Approximate values: calculated results with some random noise added.

Density functional theory with approximate r2SCAN puts the dopant energy on the Ga sublattice deep inside In0.5Ga0.5As, relative to the primary interface site for substitutional Cd on the Al, Ga or In site at the In0.5Al0.5As/In0.5Ga0.5As(001) heterointerface (1.44 x 10^14 cm^-2) at 0.0 eV.
Q: What is the approximate HSE06 metastable transition level ε(2+/+) measured down from the CBM for the nitrogen vacancy complexed with nitrogen-site oxygen (VN–ON) in c-BN (remark: O_N–v_N can rearrange into a lower defect)? A: about 3.10 eV.
The approximate HSE06 prediction for the dopant energy at the interface relative to that in bulk In0.25Ga0.75N of Sb in place of N at the interface of In0.25Ga0.75N on GaN(0001) (2.85×10¹⁴ per cm²) is about -0.15 eV.
This section concerns yttrium-site calcium complexed with yttrium-site aluminum (CaY–AlY) in bixbyite Y2O3, whose transition level ε(0/−) measured down from the CBM in approximate HSE06 is 4.37 eV.
Checked the approximate r2SCAN with hybrid band edges hole tunneling barrier for the a-Mg0.6P0.4O1.6/Si heterojunction (remark: a learned potential made the glass; this method failed its lab check) and got about 4.21 eV.
Our approximate r2SCAN estimate of the E_f^vac for rhodium-vacancy-assisted migration of rhodium-site titanium in Rh is about 2.12 eV.
If you need the segregation energy E_seg from the bulk for the As-doped a-Ti0.50Si0.50/Si contact (wide-cell sample 8, dopant on Si site 1 in plane 4, with 4 Si neighbors), approximate r2SCAN (VASP, relaxed) gives -0.5 eV.
For the energy for Ga-site substitution in the seventh GaAs atomic plane with respect to the main interfacial site of Mg in place of Ga or In at the interface of In0.25Ga0.75As on GaAs(001) (1.56×10¹⁴ per cm²), approximate r2SCAN yields 0.2 eV.
With the approximate r2SCAN functional, the barrier to long-range migration in three dimensions for Ge migration by the interstitial mechanism in BAs (F-43m, zinc-blende, charge +2) (remark: In r2SCAN a form with the displaced host atom further from the guest, or the host further rearranged, lies up to 0.7 eV below the lowest compact form) works out to about 1.99 eV.
Our approximate r2SCAN (VASP, unrelaxed) estimate of the change in electron Schottky barrier height for the P-doped Si0.5Ge0.5/a-Ti0.50(Si,Ge)0.50 junction (wide sample 4, dopant on Si site 3 in layer 5, 4 neighboring Si) is -0.4 eV.
For the binding energy of the complex (isolated defects minus complex) for neutral pair from neutral constituents of an interstitial hydrogen atom complexed with tungsten-site molybdenum (H_i–Mo_W) in 2H-WS2, approximate HSE06 yields 0.26 eV.
Our approximate r2SCAN estimate of the solute energy relative to the main interface site (Ge site, second atomic layer on the Ge side) for Sb in place of Ge or Si at the interface of Ge on Si(111) (1.95×10¹⁴ per cm²) is about 0.16 eV.
Within approximate HSE06, the binding energy of the complex (isolated defects minus complex) for neutral pair from neutral constituents for an interstitial nitrogen atom complexed with hafnium-site tin (N_i–Sn_Hf) in monoclinic HfO2 (remark: N_i can rearrange into a lower defect) comes to 0.57 eV.
